{"compound": "monoclinic neodymium orthoniobate(010)", "system": "from the bulk band edges", "method": "ML-HSE06", "remark": "4f levels left out", "VBM depth below vacuum [eV]": 8.08}